Estimates, from a fitted model

Ca4TeBr6 (P63mc)'s ML-estimated c-axis lattice constant is 11.55 angstroms.
The reference value for the ML-estimated c lattice parameter of SmCuSb2 [P4/nmm] is 7.41 Angstrom.